Approximate values from a learned model for possibly hypothetical materials (not calculations)

## glassy In16Ge45Te39
ML-r2SCAN+rVV10 results
remark: a learned potential made the glass
mass density ρ_m: 5.7 g/cm3

## glassy (In2O3)0.56(Al2O3)0.37(Ga2O3)0.07
ML-r2SCAN+rVV10 results
remark: a learned potential made the glass
mass density ρ_m: 5.5 g/cm3

## glassy Ca0.36Al0.36B0.28O1.186N0.089
ML-r2SCAN+rVV10 results
remark: a learned potential made the glass
mass density ρ_m: 2.8 g/cm3

## melt-quenched amorphous Co76Nb20P4
ML-r2SCAN results
remark: a learned potential made the glass
mass density ρ_m: 8.8 g/cm3

## glassy Si0.88Mg0.12O0.646N0.823
ML-r2SCAN+rVV10 results
remark: a learned potential made the glass
mass density ρ_m: 2.8 g/cm3

## glassy 51MgO·49SiO2
ML-r2SCAN+rVV10 results
remark: a learned potential made the glass
mass density ρ_m: 2.8 g/cm3

## amorphous Ga66Mo34 oxide
ML-r2SCAN+rVV10 results
remark: a learned potential made the glass
mass density ρ_m: 5.0 g/cm3

## glassy 81.7SiO2·7.1Al2O3·5.9Li2O·5.3Y2O3
ML-r2SCAN+rVV10 results
remark: a learned potential made the glass
mass density ρ_m: 2.6 g/cm3

## glassy In11Si42Se47
ML-r2SCAN+rVV10 results
remark: a learned potential made the glass
mass density ρ_m: 3.8 g/cm3

## glassy Ti22Ge52Sb8Se18
ML-r2SCAN+rVV10 results
remark: a learned potential made the glass
mass density ρ_m: 5.2 g/cm3

## amorphous Zr53Si28Ta19 oxide
ML-r2SCAN+rVV10 results
remark: a learned potential made the glass
mass density ρ_m: 5.1 g/cm3

## glassy Sb15Te41Se44
ML-r2SCAN+rVV10 results
remark: a learned potential made the glass
mass density ρ_m: 5.3 g/cm3

## glassy HfO0.724N0.85
ML-r2SCAN+rVV10 results
remark: a learned potential made the glass
mass density ρ_m: 10.2 g/cm3

## amorphous Si56B29Na15 oxide
ML-r2SCAN+rVV10 results
remark: a learned potential made the glass
mass density ρ_m: 2.2 g/cm3

## glassy Si0.9Y0.1O0.249N1.134
ML-r2SCAN+rVV10 results
remark: a learned potential made the glass
mass density ρ_m: 3.2 g/cm3

## glassy Mg20Ge14Sb36S30
ML-r2SCAN+rVV10 results
remark: a learned potential made the glass
mass density ρ_m: 4.5 g/cm3